Surrogate-model predictions

formula & functional & remark & result \\
\hline
antiperovskite Ti$_{3}$InN(111) on top of rock-salt PaN(100) & ML-predicted r2SCAN+rVV10 & - & ideal work of separation (W$_{sep}$) 2.56 J m⁻² \\
bcc Li(100) on top of cubic ZnS(100) & ML-predicted r2SCAN+rVV10 & this method failed a lab check: work of separation & ideal work of separation (W$_{sep}$) 1.66 J m⁻² \\
P42/mnm IrO2(100) on P4/nmm CuMnAs(100) & ML-predicted r2SCAN+rVV10 & - & ideal work of separation (W$_{sep}$) 3.17 J m⁻² \\
tetragonal PdHg(110) on top of C49 ZrSi$_{2}$(021) & ML-predicted r2SCAN+rVV10 & - & ideal work of separation (W$_{sep}$) 2.2 J m⁻² \\
Mg(0001) on ScN(001) (rock salt structure) & ML-predicted r2SCAN+rVV10 & this method failed its lab check & separation work 0.97 J m⁻² \\
hexagonal WS$_{2}$(0001) on top of rhombohedral RbSmO$_{2}$(0001) & ML-predicted r2SCAN+rVV10 & - & ideal work of separation (W$_{sep}$) 0.27 J m⁻² \\
rhombohedral Pt$_{3}$Te$_{4}$(0001) on top of M'-GdTaO$_{4}$(010) & ML-predicted r2SCAN+rVV10 & this method failed a lab check: work of separation & ideal work of separation (W$_{sep}$) 0.37 J m⁻² \\
P2/c ZnWO4(010) on Pnma Ca2Ge(001) & ML-predicted r2SCAN+rVV10 & - & ideal work of separation (W$_{sep}$) 1.47 J m⁻² \\
cubic FeCo(110) on top of tetragonal TaMoN(001) & ML-predicted r2SCAN+rVV10 & - & ideal work of separation (W$_{sep}$) 2.41 J m⁻² \\
Fm-3m NdSe(100) on Pm-3m UO3(110) & ML-predicted r2SCAN+rVV10 & this method failed a lab check: work of separation & ideal work of separation (W$_{sep}$) 1.92 J m⁻² \\
cubic AgBr(110) on top of cubic SrTiO$_{3}$(100) & ML-predicted r2SCAN+rVV10 & - & ideal work of separation (W$_{sep}$) 0.73 J m⁻² \\
fcc Pt(111) on top of cubic Y$_{2}$Ti$_{2}$O$_{7}$(110) & ML-predicted r2SCAN+rVV10 & this method failed a lab check: work of separation & ideal work of separation (W$_{sep}$) 1.02 J m⁻² \\